Machine-learning estimates, not calculations

Compound	Method	Remark	Work of separation W<sub>sep</sub> [J m⁻²]
rock-salt NiO(100) covered by cubic PdCu<sub>3</sub>(100)	ML-r²SCAN+rVV10	this method failed a lab check: work of separation	1.35
trigonal La<sub>2</sub>O<sub>3</sub>(0001) covered by tetragonal TaAs(103)	ML-r²SCAN+rVV10	this method failed a lab check: work of separation	1.15